This document contains no calculations or measurements, only machine-learned estimates of what each named method would give. Some random noise has been added.

Question: For Ir(111) on MoB2(10-14) (rhombohedral MoB2 type) with 12.8 B atoms per square nanometre where the two meet (remark: this method has passed no lab check, and failed one on pairs that react), what is the relaxed work of adhesion in ML-estimated r2SCAN+rVV10? Answer: 3.9 J m⁻².
In this work, the binding energy (positive = bound) for neutral pair from neutral constituents for a zirconium interstitial defect complexed with a vanadium interstitial defect in CuAu-type In<sub>0.5</sub>Ga<sub>0.5</sub>As (an ordered alloy) at the ML-estimated DFT-HSE06 level is 1.18 eV.
ML-estimated DFT-r2SCAN | an interface holding a sheet density of 1.2e15 Al atoms per cm² between Au(111) and NiSi2(110) (fluorite type) (remark: not checked against measurements) | relaxed separation energy per unit area | 1.7 J m⁻²
For one Ru atom in an interstitial position at the plane of contact between Pt2Sn3 and Si(111) (remark: an idealized interface), the ML-estimated DFT-r2SCAN segregation energy (negative when the best interface site is more stable than a site inside the semiconductor) is -1.93 eV.
Based on ML-estimated DFT-HSE06, the total cluster binding energy for the vacancy-centred C3GaV cluster in diamond cubic silicon (remark: all defects neutral) is estimated at 3.03 eV.
For a complex of Li replacing In and Ba replacing In (LiIn–BaIn) in cubic indium oxide, ML-estimated DFT-HSE06 gives the association energy for neutral pair from neutral constituents (positive = bound) as 0.0 eV.
Applied to the interface between Sn(100) and HfSi2(111) (C49 type) containing 1.33 ML of N (remark: not checked against measurements), ML-estimated DFT-r2SCAN gives the relaxed interfacial work of separation as 0.2 J m⁻².
At the ML-estimated DFT-r2SCAN level, the work of separation (relaxed separated slabs minus the joined interface, per unit area, with the impurity on its preferred side) for Ni2Si(210) (Co2Si type) coated with NiAl(110), with Ti at 9.7 atoms per nm² at the boundary (remark: not checked against measurements) is 3.36 J m⁻².
For a layer of Au(111) on a substrate of SnO2(101) (rutile type) with 0.60 ML of Cl sandwiched between them (remark: not checked against measurements), the interfacial work of separation expected from ML-estimated DFT-r2SCAN is 0.14 J m⁻².
